Surrogate-model predictions

Formula & Theory & Remark & Work of separation [J/m²] \\
\hline
CaCrO₄(101)/RbDyO₂(0001) interface & ML-r2SCAN+rVV10 & - & 0.52 \\
SrMg₂As₂(0001)/cubic GaN(100) interface & ML-r2SCAN+rVV10 & - & 2.78 \\
Ni₂Si(101)/Bi₂Te₃(0001) interface & ML-r2SCAN+rVV10 & this method failed a lab check: work of separation & 1.22 \\
Ir(111)/Al-terminated 211 MAX-type Ta₂AlC(0001) stack & ML-r2SCAN+rVV10 & this method has passed no lab check, and failed one on pairs that react & 5.02 \\
Tl(0001) on SrF2(111) (fluorite structure) & ML-r2SCAN+rVV10 & this method failed a lab check: a work of adhesion's change between two substrates & 0.3 \\
Si(111)/InS(010) interface & ML-r2SCAN+rVV10 & - & 1.94 \\
Ag(100)/RuAl(111) interface & ML-r2SCAN+rVV10 & - & 2.72 \\
hexagonal La(0001)/CuMnAs(100) interface & ML-r2SCAN+rVV10 & - & 2.55 \\
Im-3m Mo(110) on Fm-3m HoS(100) & ML-r2SCAN+rVV10 & - & 2.31 \\
Pm-3m LiTl(111) on P63/mmc Mg(0001) & ML-r2SCAN+rVV10 & - & 1.15 \\
Si(110)/rhombohedral LaAlO₃(112̄0) interface & ML-r2SCAN+rVV10 & - & 1.89 \\
CuZn(110)/delafossite-type PdCoO₂(011̄2) stack & ML-r2SCAN+rVV10 & this method has passed no lab check, and failed one on pairs that react & 2.24 \\
PrCd(111)/B₁₃C₂(0001) interface & ML-r2SCAN+rVV10 & - & 3.84 \\
Ru(101̄0)/TaN(101̄0) (P6̄2m) interface & ML-r2SCAN+rVV10 & - & 4.65 \\
YbIn(100)/Zr₃Si(110) interface & ML-r2SCAN+rVV10 & - & 3.04 \\
Pm-3m TiRu(111) on P21/m ZrSe3(001) & ML-r2SCAN+rVV10 & this method failed a lab check: work of separation & 2.33 \\
MgAu(110)/HfMo₂(111) interface & ML-r2SCAN+rVV10 & - & 3.13 \\
PaN(100)/Ta₂Ni(110) interface & ML-r2SCAN+rVV10 & - & 3.53 \\
Ni₃Sn₄(201̄)/PbI₂(0001) interface & ML-r2SCAN+rVV10 & this method failed a lab check: work of separation & 0.33 \\
Pm-3m TiTc(110) on Fm-3m Cu(100) & ML-r2SCAN+rVV10 & - & 4.06 \\
Nb₂AlC(101̄0)/DyH₂(111) interface & ML-r2SCAN+rVV10 & - & 1.68 \\
Ni(111)/orthorhombic perovskite-type LaGaO₃(100) stack & ML-r2SCAN+rVV10 & this method failed a lab check: a work of adhesion's change between two substrates & 1.68 \\
P6/mmm ScB2(0001) on R-3 MgPdF6(01-12) & ML-r2SCAN+rVV10 & this method failed a lab check: work of separation & 8.64 \\
BaZrO₃(100)/CuGaO₂(011̄2) interface & ML-r2SCAN+rVV10 & - & 1.57 \\
TaSi₂(101̄0)/IrO₂(110) interface & ML-r2SCAN+rVV10 & - & 3.87 \\
Ca₂Ga₂O₅(010)/Ta₃N₅(001) interface & ML-r2SCAN+rVV10 & - & 2.1 \\
Ti₂GaC(0001)/Ti(101̄1) interface & ML-r2SCAN+rVV10 & - & 4.37 \\
ThRh₃(110)/PtSn(101̄1) interface & ML-r2SCAN+rVV10 & - & 3.49 \\
FePt(101)/ZnGeN₂(010) interface & ML-r2SCAN+rVV10 & this method failed a lab check: work of separation & 1.92 \\
Hf₂Si(001)/CdO(100) interface & ML-r2SCAN+rVV10 & this method failed a lab check: work of separation & 4.29 \\
Co₂B(101)/ScNi₂(100) interface & ML-r2SCAN+rVV10 & - & 4.12 \\
PtSn(101̄0)/SrSn(111) interface & ML-r2SCAN+rVV10 & - & 1.52 \\